Approximate values from a learned model for known or invented materials:

We ran ML-r2SCAN+rVV10 with HSE06 band edges on the hydrogen interstitial (H_i) in CdS (P63mc) (defect formation energy minimized over growth conditions) (remark: further charges may be stable) and found that its defect formation enthalpy with the Fermi energy at midgap is 1.3 eV.

When a-(TeO2)0.537(Al2O3)0.188(Nb2O5)0.154(SiO2)0.121 is calculated with ML-r2SCAN+rVV10 (remark: a learned potential made the glass), the Young's modulus (Y) is 64 GPa.